Estimates, from a fitted model

# ML-estimated energy gap [electronvolts]; ML-estimated modulus of rigidity [GPa]; ML-estimated relative permittivity; ML-estimated thermal conductivity [W/(cm K)]; ML-estimated bulk modulus B [GPa]
Cs2AgBiBr2.65I3.35: 2.1 8.3 13 0.0030 20.6
Sn2PtS6: 1.5 28.2 15 0.078 43.1
Ba0.8Sr0.2PdCl4: 2.3 9.0 6.6 0.009 25.8
Zn0.99SPt0.01: 3.6 32.2 8 0.17 77
caesium metaphosphate (CsPO3): 7.3 12.2 6.5 0.015 23.6
Ba4Co2SiSb2O14: 2.3 44.2 13 0.018 106
Eu8SiSe6: 1.4 28.4 13 0.015 46.1
Be0.95Ca0.05O: 8.7 112 8.0 0.20 175
Te0.5Se1.5W: 1.4 34.7 13 0.15 50
ScZnO3: 4.4 68 15 0.08 177
rubidium hydroselenide (RbHSe) (P21/m): 3.7 6.5 6.3 0.014 13.1
K2In3CsSe6: 2.5 10.8 9 0.009 20.0
CsSnSe3: 1.8 7.4 10 0.0063 13.2
Sr4PBiO: 1.2 30.5 25 0.010 48.1
Er2SrTe4 (Pnma): 1.5 22.1 15 0.011 43.1
Ba3Ta2Se8: 1.3 17.8 28 0.0053 42.8
Cu6C6O24Ag12: 2.2 16.8 11 0.013 67
ZrCd5.96Hg0.04S8: 2.2 22.9 17 0.013 61
Mn7B3O9F5: 4.9 39.1 10 0.033 103
Eu2GaH7: 2.0 24.3 10 0.041 31.7
Fe3Ho2(PS4)4: 1.8 20.8 10 0.017 38.1
ZnAg2Sn0.76Ge0.24S4: 2.1 19.3 9 0.0078 56
LaMg3Al3Se9: 3.0 22.7 12 0.009 43.9
RhF4S8: 1.9 9.8 6.4 0.022 14.4